Cr2La2TeSeS6O6 (P-31c) was studied in ML-r2SCAN meta-GGA, where its predicted band gap with spin-orbit coupling equals 1.02 eV.

MoV6Rh3 (P21/m) was studied in ML-r2SCAN meta-GGA, where its predicted band gap with spin-orbit coupling equals 0.00 eV.